Estimated by a model fitted to DFT

estimated r2SCAN+rVV10 run on Ta3N5(011) (pseudobrookite type) with a V(110) overlayer (remark: this method failed its lab check) finished: work of separation = 3.61 J/m²
estimated r2SCAN+rVV10 run on In(101) [I4/mmm]/Ga4GeO8(20-1) [C2/m] junction (remark: this method failed a lab check: work of separation) finished: work of separation = 0.62 J/m²
estimated r2SCAN+rVV10 run on Ba2ZrO4(001) [I4/mmm]/BaZrN2(001) [P4/nmm] junction finished: work of separation = 1.45 J/m²
estimated r2SCAN+rVV10 run on Fe3Al(100) [Fm-3m]/GaN(110) [F-43m] junction (remark: this method failed a lab check: work of separation) finished: work of separation = 2.97 J/m²
estimated r2SCAN+rVV10 run on Au(100) [Fm-3m]/BaZnF4(010) [Cmc21] junction (remark: this method failed a lab check: work of separation) finished: work of separation = 0.44 J/m²
estimated r2SCAN+rVV10 run on Fm-3m Au(111) on I-42d SiO2(100) (remark: this method failed a lab check: work of separation) finished: work of separation = 1.26 J/m²
estimated r2SCAN+rVV10 run on P4/nmm PaAs2(001) on Fd-3m SrPd2(110) finished: work of separation = 2.14 J/m²
estimated r2SCAN+rVV10 run on Ta(110) on TiSi2(010) (C49 structure) (remark: this method has passed no lab check, and failed one on pairs that react) finished: work of separation = 4.3 J/m²